In place of calculations or measurements, all entries below give a machine-learned model's estimate of what the named method would yield. Some random noise has been added.

Method: ML-predicted r2SCAN; property: relaxed work of separation; structure: the interface between Ir(001) and ZrO2-ended cubic perovskite-type BaZrO3(001) containing 7.1 atoms of O per square nanometre (remark: not checked against measurements); value: 0.77 J/m².
Turning to a layer of Pt(111) on a substrate of α-cristobalite-type SiO2(101) with 4.9 atoms/nm² of S sandwiched between them (remark: not checked against measurements), the ML-predicted r2SCAN relaxed interfacial work of separation amounts to 0.08 J/m².
For reference, the ML-predicted r2SCAN+rVV10 impurity-modified work of separation for the Pt(001)/SrMoO4(112) (scheelite structure) stack with 7.4 atoms of S per square nanometre between the layers (remark: this method failed a lab check: a work of adhesion's change between two substrates) is about 0.37 J/m².
The ML-predicted r2SCAN value of the interfacial work of separation for In(101)/cubic perovskite-type SrMoO3(110) with 7.2 atoms/nm² of C between film and substrate (remark: not checked against measurements) is 0.5 J/m².
The ML-predicted r2SCAN+rVV10 separation energy per unit area (after relaxation, impurity kept on the side that minimizes the energy) for Ir(111) deposited over Cl at 8.2 atoms per nm² on rutile-type RuO2(101) (remark: this method has passed no lab check, and failed one on pairs that react) is 0.4 J/m².
Modelling W(110) in contact with Sc2O3(110) (bixbyite structure) across an interface containing 5.9e14 atoms/cm² of Ti (remark: this method failed a lab check: a work of adhesion's change between two substrates) with ML-predicted r2SCAN+rVV10, one finds that the relaxed work of separation (impurity left on the energetically preferred surface) is 3.01 J/m2.
As for a layer of Co(0001) on a substrate of corundum-type In2O3(01-12) with 4.7 N atoms per square nanometre sandwiched between them (remark: not checked against measurements), the relaxed interfacial work of separation with ML-predicted r2SCAN comes out at about 1.5 J/m2.
Entry for B-ended aluminium diboride-type TiB2(0001) coated with Mo(110), with Cl impurities at 3.9e14 cm⁻² at the boundary (remark: not checked against measurements): ML-predicted r2SCAN relaxed work of adhesion = about 1.10 J/m2.
